Surrogate-model predictions

Within surrogate r2SCAN+rVV10, tetragonal WSi2 (101) on top of rhombohedral LiNbO3 (11-20) (remark: this method failed a lab check: work of separation) is found to have an interface separation energy of 1.24 J m⁻².
Pm-3m YPt3(110) on I4/mmm Rb2CaH4(001) was studied in surrogate r2SCAN+rVV10 (remark: this method failed a lab check: work of separation), where its interface separation energy equals 1.43 J m⁻².
tetragonal GeO2 (100) on top of orthorhombic CaCl2 (010) was studied in surrogate r2SCAN+rVV10, where its interface separation energy equals 0.36 J m⁻².
orthorhombic ZrGe2 (001) on top of cubic GaP (110) was studied in surrogate r2SCAN+rVV10 (remark: this method failed a lab check: work of separation), where its interface separation energy equals 1.13 J m⁻².